Predictions of a model fitted to DFT.

compound  space group  case  functional  median free path (heat carriers) [nm]
thorium nitride bromide  P4/nmm, #129  calculated at 300 K  ML-r2SCAN meta-GGA  19.8
ordered K0.25Rb0.75NaSmTaO5  P4/nmm, #129  calculated at 300 K  ML-r2SCAN meta-GGA  25.5
ordered Hg0.5Cd0.5Se0.5S0.5  R3m, #160  calculated at 300 K  ML-r2SCAN+rVV10  5.2
tin tetrafluoride  Fdd2, #43  calculated at 300 K  ML-r2SCAN meta-GGA  9.3
LaCoSeO6  P-31c, #163  calculated at 300 K  ML-r2SCAN+U  21.7
GaAl2As3  Cc, #9  calculated at 300 K  ML-r2SCAN+rVV10  418
Al5As3Se3  Pmm2, #25  calculated at 300 K  ML-r2SCAN+rVV10  100
C8H22N2O7  R-3m  at 300 K  ML-r2SCAN meta-GGA  10.5
ordered Ca2NbMo0.5W0.5N5  Cmc21, #36  calculated at 300 K  ML-r2SCAN meta-GGA  26.5
ordered HgSn0.5Si0.5P2  I-4, #82  calculated at 300 K  ML-r2SCAN meta-GGA  88
C15H15NO4  P-1, #2  calculated at 300 K  ML-r2SCAN+rVV10  11.3
Na2Ti3I8  C2/m, #12  calculated at 300 K  ML-r2SCAN+U  16.0